# A fitted model's guesses for materials that may not exist (not first-principles results)

| crystal | symmetry | theory | result |
|---|---|---|---|
| BeDy3LaSr3Si2O14 | P-421m | ML-DFT-r2SCAN | Fröhlich coupling constant α for holes 8 |
| CdIn2Te4 | R-3m | ML-r²SCAN+rVV10 | ρλ product along the best axis 195 ×10⁻¹⁶ Ω m² |
| Cu3Ca2SrAs4O16 | Pna21 | ML-DFT-HSE06 | estimated band gap in the presence of spin-orbit coupling 3.9 eV |
| C9H10AsNO4 | P-1 | ML-r²SCANh, of the electrons alone, at long wavelengths | refractive index 1.7 |
| ZnCo2Ge3 | Pmc21 | ML-DFT-r2SCAN | D(E_F) 0.32 per eV per atom |
| MnZr5Sb2 | P-4m2 | ML-DFT-r2SCAN | cohesive energy per atom 5.2 eV/atom |
| AuRhBa2 | Amm2 | ML-DFT-r2SCAN | R at λ = 633 nm 48 % |
| Cs12Sm3BS12 | Cm | ML-r²SCAN shifted to the HSE06 gap | maximum theoretical PV efficiency for a 0.5-micrometer-thick absorber (direct absorption only) 1 % |